In place of calculations or measurements, all entries below give a machine-learned model's estimate of what the named method would yield. Some random noise has been added.

With the ML-HSE06 functional, the defect-pair binding energy (all species neutral, positive for attraction) for the Si_Se substitutional defect immediately neighbouring a vacancy left by a missing Mo atom in 1L-MoSe<sub>2</sub> works out to 2.0 eV.
Turning to a vacancy of S next to La on Mo's site in 2H-MoS2 (P63/mmc), the ML-HSE06 binding energy (positive if they attract) (between neutral defects) amounts to about 2.2 eV.
With ML-HSE06, the E_bind (neutral defects, positive means attraction) for a nearest-neighbor Fe_i–Ag_i pair in CuAu-type GaInAs2 (long-range-ordered alloy) is about 0.46 eV.
The ML-HSE06 binding energy Eb for neutral pair from neutral constituents (isolated defects minus complex) for a Br atom occupying a P lattice site complexed with interstitial vanadium in zinc-blende gallium phosphide is about 0.4 eV.
With exchange and correlation described by ML-HSE06, the pairing energy for neutral defects (energy cost of separating the pair) for a substitutional strontium impurity at the tungsten site neighboring a substitutional nickel impurity at the tungsten site in 2H-WSe<sub>2</sub> is about 1.1 eV.
Checked the ML-HSE06 binding energy (positive if they attract) (between neutral defects) for the complex formed by a boron interstitial and a chlorine interstitial in 3C-GaP and got about 2.2 eV.
The ML-HSE06 prediction for the pairing energy for neutral pair from neutral constituents (energy released on pairing) of Li_i-F_i in CuAu-I ordered InGaAs2 (No. 115, an ordered alloy) is 1.2 eV.
For Cd_Al-Ptᵢ in aluminum nitride, the binding energy (positive if they attract) (between neutral defects) expected from ML-HSE06 is 4.2 eV.
Modelling Cu replacing Mo complexed with Sb replacing S in molybdenite (molybdenum(IV) sulfide) (P63/mmc) with ML-HSE06, one finds that the binding energy for neutral pair from neutral constituents (positive means attraction) is 0.55 eV.
Our ML-HSE06 estimate of the binding energy of the complex (positive means attraction) for neutral defects for a complex of an Au interstitial and a H substitutional on O (Au_i–H_O) in rhombohedral lanthanum aluminate (#167) is 2.3 eV.
Modelling the (As_Se + P_Se) complex in ZnSe (zinc monoselenide) with ML-HSE06, one finds that the association energy (neutral defects, positive if bound) is 0.8 eV.
Question: For P on Be's site next to interstitial Au in wurtzite BeO (P63mc), what is the pairing energy for neutral pair from neutral constituents (> 0 is attractive) in ML-HSE06? Answer: 2.9 eV.
